Rough figures, taken from calculations and perturbed at random.

Going by approximate r2SCAN+rVV10 with HSE06 band edges, the conduction band offset ΔEc (positive if lower in MoSeS) for 1L-MoxW1−xTe2 (x = 0.25)/1L-MoSeS should be 0.3 eV.
The approximate r2SCAN+rVV10 with HSE06 band edges number for the conduction band offset ΔEc (positive if lower in WSi2N4) of 1L-CF/1L-WSi2N4 is about -1.36 eV.
The conduction band offset ΔEc (positive if lower in WS2) for 1L-ScOBr/1L-WS2, according to approximate r2SCAN+rVV10 with HSE06 band edges, is 0.92 eV.
With exchange and correlation described by approximate r2SCAN+rVV10 with HSE06 band edges, the conduction band offset ΔEc (positive if lower in MoS2) for HgI2 on MoS2 is 0.26 eV.
If you need the conduction band offset ΔEc (positive if lower in GaSe) for 1L-SbI3/1L-GaSe, approximate r2SCAN+rVV10 with HSE06 band edges gives 0.03 eV.
Applied to 1L-PtTeSe/1L-PtSeTe, approximate r2SCAN+rVV10 with HSE06 band edges gives the conduction band offset ΔEc (positive if lower in PtSeTe) as -0.18 eV.
Our approximate r2SCAN+rVV10 with HSE06 band edges estimate of the conduction band offset ΔEc (positive if lower in MoO3) for 1L-WSSe/1L-MoO3 (remark: unreliable, as it has next to no gap) is about 1.7 eV.
The conduction band offset ΔEc (positive if lower in PtS2) that approximate r2SCAN+rVV10 with HSE06 band edges assigns to MoTe2 on PtS2 is about 0.7 eV.
